crystal, functional, remark, formation energy per atom (ΔE_f) [eV/atom]
amorphous Al54Sc36Se10 oxide, ML-r2SCAN, a learned potential made the glass, -3.2
amorphous Si24Se76, ML-r2SCAN+D3, a learned potential made the glass, -0.3
non-crystalline (Si0.85Ti0.15)O2, ML-r2SCAN, a learned potential made the glass, -2.9
non-crystalline Ta14.8Si12.4Al8.1O45.9N18.8, ML-r2SCAN, a learned potential made the glass, -2.3
amorphous Si62Ta21Al17 oxynitride with 28% N, ML-r2SCAN, a learned potential made the glass, -2.3
"non-crystalline Sb-Ge-Te-Si (25 at.% Ge, 24 at.% Te and 21 at.% Si, balance Sb)", ML-r2SCAN+D3, a learned potential made the glass, 0.1
amorphous Si93La5Al2 oxide, ML-r2SCAN, a learned potential made the glass, -3.0
"non-crystalline Se-Sb-As-Ga (29 at.% Sb, 14 at.% As and 10 at.% Ga, balance Se)", ML-r2SCAN+D3, a learned potential made the glass, -0.2
"non-crystalline Te-Ge-S-Ga-Se (19 at.% Ge, 12 at.% S, 11 at.% Ga and 10 at.% Se, balance Te)", ML-r2SCAN+D3, a learned potential made the glass, -0.1
"non-crystalline S-As-Se-Ge (28 at.% As, 23 at.% Se and 15 at.% Ge, balance S)", ML-r2SCAN+D3, a learned potential made the glass, -0.1
non-crystalline Si18.9Mg11.8Ta6.3O58.6N4.4, ML-r2SCAN, a learned potential made the glass, -2.8
amorphous Ga90Y6Sc4 oxynitride with 38% N, ML-r2SCAN, a learned potential made the glass, -1.7
non-crystalline Al-Ta-Mg-O (cation ratio Al:Ta:Mg = 44:37:19), ML-r2SCAN, a learned potential made the glass, -3.0
"non-crystalline S-Si-As (36 at.% Si and 6 at.% As, balance S)", ML-r2SCAN+D3, a learned potential made the glass, -0.5
amorphous Si78Ho22 oxynitride with 10% N, ML-r2SCAN, a learned potential made the glass, -2.8
non-crystalline Al25.1Si14.7O46.3N13.8, ML-r2SCAN, a learned potential made the glass, -2.5